Estimates from a network trained on simulations (not first-principles results)

YAsS4 [P-1, triclinic] by ML-r²SCAN+rVV10 -> hole mass 1.80 m_e
Pr3Au3Sb4 [I-43d, cubic], single Sb ↔ Au site swap, charge: 0 by ML-DFT (r2SCAN) -> energy to exchange two nearby atoms 3.67 eV
BaLa2Ti3O10 [Cmcm], at 300 K by ML-DFT (r2SCAN) -> isotopically pure lattice thermal conductivity 2.49 W/(m K)
Ga3Rh3Se4S11 [Pna21, orthorhombic], Mg_Ga defect by ML-r²SCAN+rVV10 with HSE06 band edges (remark: further charges may be stable) -> transition level above valence band (+1/0) 0.18 eV
Mg2Ir2Ga3 [Cmmm, orthorhombic] by ML-DFT (r2SCAN) -> shear modulus 53 GPa
Sr5Te3As2SO7 [P21], (001) surface by ML-r²SCAN+rVV10 -> surface energy 0.49 J/m²
Na2Y3Zn9CN11 [P63/mmc, hexagonal] by ML-DFT (r2SCAN) -> electronic permittivity by r2SCAN 6.16
BaSr3SbAsO [I4mm, tetragonal] by ML-DFT (r2SCAN) -> static dielectric constant 20.4
HfTa2O7(231) surface [Ima2, orthorhombic] by ML-DFT (r2SCAN) -> ionization energy 7.21 eV
amorphous SiO2/HfO2 with an oxide layer of 50% Ac and 50% Pm by ML-DFT (r2SCAN) (remark: a learned potential made the glass; this method failed a lab check; the HfO2 is largely crystalline) -> threshold shift -0.585 V
Nb5CuHgRh2 [I4mm] by ML-r²SCAN, quasi-harmonic to first order -> mean linear thermal expansion at 300 K by r2SCAN 8.6 10⁻⁶/K
TlNb3O8 [Pmmn] by ML-hybrid DFT (HSE06) -> estimated band gap 3.59 eV
Mg3Rh2Pd [P4/mmm], neutral Rh vacancy, Rh-rich by ML-DFT (r2SCAN) -> formation energy 1.08 eV
PbGe3Se4 [Pmn21] by ML-r²SCAN+rVV10 -> hole mass 0.42 m_e
Zn3Sc2N4 [P4/mmm] by ML-DFT (r2SCAN) -> formation energy -0.80 eV per atom
zirconium in titanium at 600 K by ML-DFT (r2SCAN) -> free energy of segregation to grain boundaries -0.16 eV
PaV9Co7O28 [Cmc21] by ML-r²SCAN+U -> formation energy -2.19 eV per atom
Sn6S5(021) surface [C2/m, monoclinic] by ML-r²SCAN+rVV10 -> surface energy 0.30 J/m²
Li–Zr–As–Sb glass (19 at.% Li, 19 at.% Zr, 26 at.% As and 36 at.% Sb) by ML-r²SCAN with HSE06's shift (remark: a learned potential made the glass; this method failed a lab check) -> estimated Tauc gap 1.29 eV
Cs6KBr5 [C2/m, monoclinic] by ML-r²SCAN+rVV10 -> hole mass 2.86 m_e
ScIn3SiO7 [P-1, triclinic], O vacancy migration, ion charge: -2, path: the easiest by ML-r²SCAN on a learned potential's paths -> migration barrier 0.76 eV
Y4Sc2O9 [C2/m, monoclinic] by ML-DFT (r2SCAN) -> bulk modulus 157 GPa
AlB3N4 [P-43m, cubic] by ML-DFT (r2SCAN) -> bulk modulus 321 GPa
Al10Cr3AgS20 [P3m1] by ML-r²SCAN+rVV10 -> mean lattice thermal conductivity with one isotope of each element at 300 K by the Boltzmann equation in r2SCAN 5.3 W/(m K)